Machine-learning estimates, not calculations

{"compound": "Sn (100) [I41/amd]/Ti2GaN (10-10) [P63/mmc] interface", "method": "ML-r²SCAN+rVV10", "W_sep [J/m2]": 1.51}
{"compound": "Ir (110) [Fm-3m]/NbAs2 (001) [C2/m] interface", "method": "ML-r²SCAN+rVV10", "W_sep [J/m2]": 4.45}